Rough figures, taken from calculations and perturbed at random.

Within approximate HSE06, the transition level above valence band (+1/0) for Si on Sc's site next to Zr on Sc's site in cubic Sc2O3 (Ia-3) comes to 4.76 eV.
In the approximate r²SCAN description of the O vacancy neighboring a Sn-for-In substitution in c-In₂O₃, the lowest energy found relative to the nearest pair (charge +3, 4.28 Å apart) is about -0.60 eV.
We consider monolayer HfNBr stacked on monolayer GaGeTe (remark: this method failed a lab check: barrier for holes), for which the approximate r²SCAN+rVV10 with HSE06 band edges hole barrier from the lower sheet into the upper is 1.51 eV.
Next is Al on ZnSe(110) (remark: this method failed a lab check: a barrier's change between two contacts on one III–V crystal; this method failed a lab check: a barrier's change between two nitrides or other such compounds on Si or Ge), where approximate r²SCAN with HSE06 band edges puts the hole barrier at about 2.11 eV.
Approximate PBE0 transition level above valence band (+2/+1) for a Mg-for-Ge substitution in alpha-quartz GeO₂ (P3₁21) (remark: the host may rearrange around Mg_Ge(+1); the host may rearrange around Mg_Ge(+2)): about 1.11 eV.
This section concerns P-3m1 SrZn2As2(10-11) on Fm-3m CaSe(100), whose work of separation in approximate r²SCAN+rVV10 is about 0.55 J/m².
For the energy relative to the main interface site (in place of Ge, in the interior of Ge) for Ge on (001)-oriented Si₀.₂₅Ge₀.₇₅ with B occupying Ge or Si lattice sites at the interface (2D concentration of 1.59×10¹⁴ atoms per cm²) (remark: the alloy is an ordered stand-in), the approximate r²SCAN value is about -0.02 eV.
Using approximate HSE06, we find that the binding energy (positive if they attract) (Fermi level at mid-gap) for a Sn-for-Hf substitution neighboring a Nb-for-Hf substitution in monoclinic HfO₂ (P2₁/c) is 0.19 eV.
For a system consisting of Ru alloyed with Br (T = 500 K), the approximate r²SCAN free energy of segregation to grain boundaries is about -1.5 eV.
Approximate r²SCAN+rVV10 unrelaxed work of separation for the monolayer InSe/NiTe₂ interface: 0.47 J/m².
The value we adopt for the approximate HSE06 migration barrier (in all three dimensions) of interstitial F diffusion in zinc blende BN (singly negative) (remark: r2SCAN's barrier changed by -0.42 eV from the smaller supercell to the larger, so it may not be converged in the cell's size) is about 0.72 eV.
For SbSr on a-Al₂O₃ (remark: a learned potential made the glass), we find the approximate r²SCAN unrelaxed work of separation to be 1.2 J/m².
For the Ga₀.₆₈₇₅Al₀.₃₁₂₅As–Al₀.₉₃₇₅In₀.₀₆₂₅As heterointerface grown on GaAs(001), the hole barrier from the first layer into the second at the approximate HSE06 with spin–orbit coupling level of theory is 0.3 eV.
Using approximate r²SCAN, we find that the segregation energy at the deepest site for Al alloyed with Sn (T = 600 K) is -0.8 eV.
Method: approximate r²SCAN with HSE06 band edges; property: electron barrier; structure: BP(110) covered by Rh (remark: this method failed a lab check: a barrier's change between two contacts on one III–V crystal; this method failed a lab check: a barrier's change between two nitrides or other such compounds on Si or Ge); value: 1.52 eV.
The free energy of segregation to grain boundaries obtained with approximate r²SCAN for Cu alloyed with Y (T = 450 K) is about -1.40 eV.
